Estimates for ideal, clean interfaces

Crystal & Theory & Remark & Separation work [J/m^2] \\
\hline
P6$_3$/mmc Ho(0001)/P$\bar{3}$m1 Ni$_2$In$_3$(01$\bar{1}$1) junction & ML-r2SCAN+rVV10 & - & 2.7 \\
C2/m TiO(20-1) on I-4m2 KGa3(112) & ML-r2SCAN+rVV10 & this method failed a lab check: work of separation & 1.6 \\